Estimates for ideal, clean interfaces

According to ML-r2SCAN+rVV10, the bcc Cr (110)/tetragonal CrO₂ (101) interface has a work of separation of 3.61 J/m².

At the ML-r2SCAN+rVV10 level, Pm-3m ScAl3(110) on Fm-3m Ac(110) shows a work of separation of 2.05 J/m².

According to ML-r2SCAN+rVV10, the tetragonal TiAl (101)/tetragonal BaO₂ (110) interface (remark: this method failed a lab check: work of separation) has a work of separation of 3.17 J/m².

At the ML-r2SCAN+rVV10 level, the tetragonal NbP (101)/trigonal Er₂O₂Se (0001) interface (remark: this method failed a lab check: work of separation) shows a work of separation of 1.41 J/m².

At the ML-r2SCAN+rVV10 level, the rhenium diboride-structured ReB₂ (101̄0)/Ga (010) interface (remark: this method has passed no lab check, and failed one on pairs that react) shows a work of separation of 3.13 J/m².

According to ML-r2SCAN+rVV10, the rhombohedral B₁₃C₂ (011̄5)/rhombohedral CsICl₂ (011̄2) interface (remark: this method failed a lab check: work of separation) has a work of separation of 0.91 J/m².

According to ML-r2SCAN+rVV10, P6322 BaAl2O4(0001) on R-3c LaAlO3(0001) has a work of separation of 1.9 J/m².

According to ML-r2SCAN+rVV10, the rutile IrO₂ (110)/tetragonal Ni₂B (101) interface has a work of separation of 2.98 J/m².

According to ML-r2SCAN+rVV10, Cr(110) on KCl(001) (rock salt structure) (remark: this method failed a lab check: a work of adhesion's change between two substrates) has a work of separation of 0.5 J/m².

According to ML-r2SCAN+rVV10, Cmcm CaPtO3(010) on P21/m PbTi3O7(001) has a work of separation of 1.66 J/m².

According to ML-r2SCAN+rVV10, La(001) on HfO2(001) (tetragonal zirconia structure) (remark: this method failed a lab check: a work of adhesion's change between two substrates) has a work of separation of 1.64 J/m².

At the ML-r2SCAN+rVV10 level, the tetragonal RuIn₃ (101)/ferroelectric orthorhombic ZrO₂ (110) interface shows a work of separation of 1.16 J/m².

At the ML-r2SCAN+rVV10 level, the chalcopyrite MgGeAs₂ (110)/PbFCl-type LaSF (001) interface shows a work of separation of 0.66 J/m².

According to ML-r2SCAN+rVV10, the α-Al (100)/marcasite-type CuSe₂ (101) interface has a work of separation of 1.64 J/m².

At the ML-r2SCAN+rVV10 level, the hexagonal Ti₂AlC (0001)/tetragonal ZrO₂ (101) interface (remark: this method failed a lab check: work of separation) shows a work of separation of 2.52 J/m².

At the ML-r2SCAN+rVV10 level, the hexagonal Hf (101̄1)/tetragonal Mo₅Ge₃ (110) interface shows a work of separation of 4 J/m².

At the ML-r2SCAN+rVV10 level, the hexagonal Nb₃Te₄ (101̄0)/C15 YRh₂ (110) interface shows a work of separation of 2.27 J/m².

At the ML-r2SCAN+rVV10 level, Pm-3m Sr3SnO(100) on P63/mmc Co(0001) shows a work of separation of 1.98 J/m².

At the ML-r2SCAN+rVV10 level, the hexagonal Tc (101̄1)/tetragonal CoPt (100) interface shows a work of separation of 5.24 J/m².

At the ML-r2SCAN+rVV10 level, the orthorhombic V₂C (010)/cubic TbHg (111) interface shows a work of separation of 3.36 J/m².

At the ML-r2SCAN+rVV10 level, the orthorhombic YGe (010)/L12 ThRh₃ (100) interface shows a work of separation of 5.39 J/m².

According to ML-r2SCAN+rVV10, the tetragonal InBi (001)/cubic LuPd (110) interface has a work of separation of 1.37 J/m².

At the ML-r2SCAN+rVV10 level, the hexagonal MnTe (0001)/tetragonal Ba₂HfS₄ (110) interface shows a work of separation of 0.71 J/m².

According to ML-r2SCAN+rVV10, the hexagonal TaB₂ (101̄1)/bcc Li (111) interface has a work of separation of 2.23 J/m².

At the ML-r2SCAN+rVV10 level, the calcite-structured CaCO₃ (101̄4)/Ir (001) interface (remark: this method failed a lab check: a work of adhesion's change between two substrates) shows a work of separation of 0.9 J/m².

According to ML-r2SCAN+rVV10, the hexagonal WC (101̄1)/tetragonal BiOCl (001) interface (remark: this method failed a lab check: work of separation) has a work of separation of 0.94 J/m².

According to ML-r2SCAN+rVV10, Ca(111) on MgCO3(10−14) (calcite structure) (remark: this method failed a lab check: a work of adhesion's change between two substrates) has a work of separation of 0.59 J/m².

At the ML-r2SCAN+rVV10 level, the orthorhombic W₂C (010)/cubic Ag₂O (110) interface (remark: this method failed a lab check: work of separation) shows a work of separation of 3.83 J/m².

According to ML-r2SCAN+rVV10, the hexagonal Ta₃AlC₂ (0001)/cubic HoTl (100) interface has a work of separation of 3.51 J/m².

At the ML-r2SCAN+rVV10 level, the tetragonal PtS (101)/monoclinic InTaO₄ (010) interface shows a work of separation of 0.81 J/m².

According to ML-r2SCAN+rVV10, the rhombohedral Ni₃Se₂ (101̄1)/trigonal Ta₂C (101̄0) interface has a work of separation of 3.6 J/m².

According to ML-r2SCAN+rVV10, P42/mnm TaO2(110) on Pnma Sn2S3(001) (remark: this method failed a lab check: work of separation) has a work of separation of 0.74 J/m².